| Crystal | Space group | System | Theory | Remark | Result |
|---|---|---|---|---|---|
| Na2O(110) on InP(110) | - | - | ML-r²SCAN+rVV10 | this method failed a lab check | work of separation 1.4 J/m2 |
| Ca3Hf14Mg3O34 | C2/m | (100) surface | ML-DFT (PBEsol) | - | IP 5.8 eV |
| Fm-3m ZrO2(111) on P21/c ZnAs2(010) | - | - | ML-r²SCAN+rVV10 with HSE06 band edges | - | valence band discontinuity ΔE_v (positive if higher in the film) -3.5 eV |
| bilayer of InGeS3 | - | - | ML-r²SCAN+rVV10 | this method failed a lab check | work of separation 0.25 J/m2 |
| B2GeO5 | Pnnm, orthorhombic | (110) facet | an ML model of the study of adsorption in HSE06+D4 (starting from r²SCAN's structures) | - | NH3 adsorption energy (HSE06+D4) -1.2 eV |
| Tl2CrWO7 | P-1, triclinic | - | ML-r²SCAN+U and HSE06 | - | ε(0) 14 |
| NbTeF2 | C2/m, monoclinic | - | ML-HSE06 hybrid DFT | - | estimated band-gap energy 0.2 eV |
| bilayer of GaTaSe | - | - | ML-r²SCAN+rVV10 | this method failed a lab check | work of separation 0.42 J/m2 |
| amorphous Si69Co31 oxide | - | - | ML-r²SCAN+rVV10 | a learned potential made the glass | modulus of elasticity 62 GPa |
| NdOF | R-3m, rhombohedral | - | ML-HSE06 hybrid DFT | 4f levels left out | estimated band-gap energy 6.2 eV |
| GaAsP (12.5% P)/GaAs0.1875P0.4375Sb0.375 heterojunction, (001) orientation, at the in-plane lattice constant of GaAs | - | - | ML-HSE06 with spin–orbit coupling | this method failed a lab check | conduction band discontinuity ΔE_c (positive if higher in the second layer) 0.3 eV |
| Sc2Cu | I4/mmm | - | ML-r2SCAN meta-GGA | - | electron-phonon resistivity at 300 K 39 micro-ohm cm |
| Mg2Pt3Cu | Cmmm, orthorhombic | - | ML-r2SCAN meta-GGA | - | bulk modulus 162 GPa |
| Sc2S3 | R-3c, rhombohedral | - | ML-r2SCAN meta-GGA | - | electron effective mass 1.4 m_0 |
| Sb2S3(100) covered by cubic CuI(110) | - | - | ML-r²SCAN+rVV10 with HSE06 band edges | - | valence band discontinuity ΔE_v (positive if higher in the film) 0.9 eV |
| Ti3ZnC | Pm-3m, cubic | - | ML-r2SCAN meta-GGA | - | bulk modulus 160 GPa |
| amorphous As43Zr32Hf25 oxide | - | - | ML-r²SCAN+rVV10 | a learned potential made the glass | modulus of elasticity 88 GPa |
| Mn2Al8Co14P21 | P4mm, tetragonal | - | ML-DFT (PBEsol) | - | electron-phonon resistivity at 300 K 29 micro-ohm cm |
| Zn(0001)–PtSi(111) interface | - | - | ML-r²SCAN+rVV10 | this method failed a lab check | work of separation 1.7 J/m2 |
| LiB6C | Amm2, orthorhombic | Zr_i | an ML model of the study of a defect (r²SCAN+rVV10, against HSE06's band edges) | further charges may be stable | defect formation energy E_f (E_F at midgap, most favorable chemical potentials) 6.4 eV |
| monolayer Bi2Te3 on Zn(0001) | - | - | ML-r²SCAN+rVV10 with HSE06 band edges | this method failed a lab check | Schottky barrier to the conduction band -0.7 eV |
| SrYCr2O8 | F222, orthorhombic | calculated at 300 K | ML-r²SCAN+U | - | isotopically pure κ_ph 4 W/m·K |
| PdCu2Be9 | P-4m2, tetragonal | (110) facet | ML-r2SCAN meta-GGA | - | E_surf 2.4 J/m2 |
| amorphous Al37Te35Se28 | - | - | ML-r²SCAN+rVV10 | a learned potential made the glass | modulus of elasticity 30 GPa |
| V2GeNiAs2 | P21/m | (011) surface | ML-RPBE | - | E_ads(N) from RPBE -0.1 eV |
| BaAl12Ga3Ir4 | I41/amd, tetragonal | - | ML-r2SCAN meta-GGA | - | free-carrier plasma frequency 2.7 eV |
| Au(111) on GaAs(110) | - | - | ML-r²SCAN+rVV10 | this method failed a lab check | work of separation 1.2 J/m2 |
| a-SiMgOxNy (Si:Mg = 88:12, O:N = 92:8) | - | - | ML-r2SCAN meta-GGA | a learned potential made the glass | estimated band gap (tail states included) 4.1 eV |
| TaIr2Al2 | Pnnm, orthorhombic | (100) facet | ML-r2SCAN meta-GGA | - | work function φ 4.6 eV |
| GaAs/AlGaAs (25% Al) heterojunction, (001) orientation, at the in-plane lattice constant of GaAs0.75P0.25 | - | - | ML-HSE06 with spin–orbit coupling | this method failed a lab check | conduction band discontinuity ΔE_c (positive if higher in the second layer) 0.2 eV |
| a-B0.45Si0.34Al0.21O1.67 | - | - | ML-r²SCAN+rVV10 | a learned potential made the glass | gravimetric density 2.1 g/cm³ |
| Au4SnSb | Cm, monoclinic | (40-1) facet | ML-RPBE | - | E_ads(H) from RPBE 0.3 eV |